A fitted model's guesses for known or invented materials

LaHoCu2O2Te2 (P4mm) by ML-r²SCAN → m_h 0.5 m0
C6H10GdN3O11S2 (P1) by ML-r2SCAN+rVV10 → m_h 12 m0
Mn2Cu3As8Pd3O32 (P1) by ML-HSE → m_h 11 m0
GdHf7O15F (P1) by ML-r²SCAN → m_h 4 m0
MgBe3S4 (Pmn2_1) by ML-r2SCAN+rVV10 → m_h 1.0 m0
TlHgAsS3 (P4_2) by ML-r2SCAN+rVV10 → m_h 1.5 m0
TlCuTiSe3 (P2_1/m) by ML-r2SCAN+rVV10, averaged at 300 K → average effective mass of holes 0.8 m0
PbNpI6 (C2/m) by ML-r2SCAN+rVV10 → m_h 1.1 m0
CsBe2F5 (P4_132) by ML-r²SCAN → m_h 21 m0
AgFeBP3O11 (Pnma) by ML-r2SCAN+U → m_h 12 m0
Se13H9ClN4OS (P-1) by ML-r2SCAN+rVV10 → m_h 4 m0
SrBON (P2_1/c) by ML-r²SCAN → m_h 4 m0